Machine-learning estimates, not calculations

We ran ML-estimated HSE06 hybrid DFT on a pair made of a magnesium-on-silicon substitution and a tin-on-silicon substitution in 4H-SiC [P63mc, #186] (remark: shallow levels aren't counted) and found that its (−1/0) level relative to the valence band maximum is 0.71 eV.